Estimates, from a fitted model

# ML-estimated shear modulus [GPa]; ML-estimated bulk modulus [GPa]; ML-estimated θ_D [kelvins]; ML-estimated thermal conductivity λ [W/(m K)]
Zr₀.₈₁Se₁.₉₂Ga₀.₀₈ | 21, 41.2, 221, 2.54
TiHf₂SeO₉ | 58, 130, 409, 2.52
CoBr₃ | 9, 14.9, 147, 1.28
CuMn₆N₂ | 90, 142, 468, 11.4
CrAlO₃ (Pnma) | 140, 241, 824, 7.7
K₂Sr₀.₁₅V₄Pb₀.₈₅S₁₂ (I-4) | 12, 22.1, 216, 1.04
Hf₀.₁₅Zr₀.₈₅N₀.₉₃₅ | 160, 234, 531, 61
Nd₀.₉₉Sm₀.₀₁N | 80, 149, 410, 5.1
Na₀.₉₄Cs₀.₀₆ | 2.0, 5.9, 137, 60
Cu₃Nb₂ | 63, 163, 359, 46.6
TeP₆O₁₈ | 29, 36.1, 422, 3.45
ZrMg₂ | 36, 61, 351, 22.2
ZrPtMo | 76, 213, 296, 11.0
Fe₃PrCl₉ | 12, 29.4, 216, 0.98
P₄InSi | 34, 64, 350, 4.07
LiTiZnC5O11 | 25, 50, 434, 2.11
Mg₁.₉₆Si₀.₄₄Zn₀.₀₄Bi₀.₀₁Sn₀.₅₅ | 38, 47.2, 409, 3.29
Y₀.₈₉Ca₀.₁₁CrO₃ (Pnma) | 110, 204, 617, 3.77
Ti₂Zr₂.₇Hf₀.₃ | 33, 92, 264, 15.1
Cu₃In | 38, 116, 267, 116
Be₂Er | 56, 86, 401, 24.5
Hf₂Eu₂Se₇ | 27, 58, 203, 0.97
Ag₃GaBr₆ | 6.3, 18.3, 117, 0.270
Hg₂AgF₅ | 12, 64, 161, 0.91
Pr₀.₀₄Ce₀.₉₆ | 13, 21.1, 136, 8.5
Ba0.92Ni4Sb10.4Sn1.6 | 43, 77, 253, 10.4
Co₆Ge₅ | 79, 163, 404, 8.1
PtMgO₃ | 90, 192, 464, 13.3
SnCaF₆ | 15, 11.2, 259, 4.03
SrTlF3 | 18, 39.8, 215, 1.08
Sc₃Ge₂Br₃O₇ | 33, 59, 336, 3.83
Mg3Sb1.99Se0.01 | 16, 38.6, 229, 1.63